Task: estimate the ML-r2SCAN+rVV10 shifted to the HSE06 gap result for AuSbS3 in C2/m.
Answer: predicted absorption threshold measured from the band-gap energy 0.234 eV

Q: What does ML-r2SCAN+rVV10 give for MgTaV2Ni9Sb3 in P-4m2?
A: The VLT (10 nm film) is 18.1 %.

Q: What does ML-r2SCAN+rVV10 shifted to the HSE06 gap give for C22H46N6S2 in P-1?
A: The energy at which direct absorption first reaches 1 per micrometre is 4.88 eV.

Q: What does ML-r²SCAN give for Cu2MnGa in Fm-3m?
A: The R at λ = 450 nm is 33.8 %.

Task: estimate the ML-r²SCAN result for CaPd3Au in Imma.
Answer: R at λ = 633 nm 57.0 %

Q: What does ML-r2SCAN+rVV10 give for a rhombohedral CdCN2(11-20)/cubic InP(111)B junction?
A: The interface dipole is -0.56 eV.

Task: estimate the ML-r²SCAN result for Li2Y3NpScBrO10 in P1.
Answer: energy separation between the two highest valence bands 0.159 eV

Task: estimate the ML-r²SCAN result for AgRu2IrGa4 in R-3m.
Answer: real part of the dielectric function at 633 nm 0.6